Estimates for ideal, clean interfaces

Within ML-predicted r²SCAN+rVV10, a film of trigonal Ge2As2Te5(0001) on L-Mg2NF(101) is found to have a work of separation of 0.44 J/m².
a film of D03 LaMg3(100) on tetragonal Sr4As2O(001) was studied in ML-predicted r²SCAN+rVV10 (remark: this method failed a lab check: work of separation), where its work of separation equals 0.87 J/m².
Within ML-predicted r²SCAN+rVV10, a film of tetragonal Mo3B2(110) on 3C-Ag(110) is found to have a work of separation of 2.85 J/m².
Within ML-predicted r²SCAN+rVV10, a film of monoclinic Cu2SiSe3(010) on rhombohedral AlF3(10-14) is found to have a work of separation of 0.64 J/m².
Within ML-predicted r²SCAN+rVV10, a film of cubic K2PtCl6(111) on tetragonal LuPO4(100) is found to have a work of separation of 0.62 J/m².
a film of cubic Fe4N(100) on t-HfO2(100) was studied in ML-predicted r²SCAN+rVV10 (remark: this method failed a lab check: work of separation), where its work of separation equals 2.21 J/m².
a film of pyrite-type PdAs2(100) on cubic Xe(110) was studied in ML-predicted r²SCAN+rVV10 (remark: this method failed a lab check: work of separation), where its work of separation equals 0.16 J/m².
a film of monoclinic Ta6S(001) on rhombohedral Sr2NI(0001) was studied in ML-predicted r²SCAN+rVV10 (remark: this method failed a lab check: work of separation), where its work of separation equals 0.6 J/m².
Within ML-predicted r²SCAN+rVV10, a film of rutile-type RuO2(100) on rhombohedral Ga2O3(10-11) (remark: this method failed a lab check: work of separation) is found to have a work of separation of 1.76 J/m².
a film of hexagonal YSi2(10-11) on orthorhombic Bi2S3(100) was studied in ML-predicted r²SCAN+rVV10 (remark: this method failed a lab check: work of separation), where its work of separation equals 0.62 J/m².
a film of tetragonal Nb5Si3(101) on Cu3Au-type HfIr3(111) was studied in ML-predicted r²SCAN+rVV10, where its work of separation equals 4.9 J/m².
a film of trigonal Sb2Te(0001) on tetragonal BaCu2O2(100) was studied in ML-predicted r²SCAN+rVV10 (remark: this method failed a lab check: work of separation), where its work of separation equals 0.55 J/m².
a film of tetragonal Hf2Ge(101) on body-centered cubic Ta(100) was studied in ML-predicted r²SCAN+rVV10, where its work of separation equals 3.96 J/m².
Within ML-predicted r²SCAN+rVV10, a film of oP10-CrB4(101) on hexagonal Tb(10-10) is found to have a work of separation of 3.79 J/m².
Within ML-predicted r²SCAN+rVV10, a film of tetragonal CoSn2(101) on rhombohedral MoS2(0001) (remark: this method failed a lab check: work of separation) is found to have a work of separation of 0.34 J/m².
a film of face-centered cubic Pt(111) on B2 TbZn(110) was studied in ML-predicted r²SCAN+rVV10, where its work of separation equals 4.53 J/m².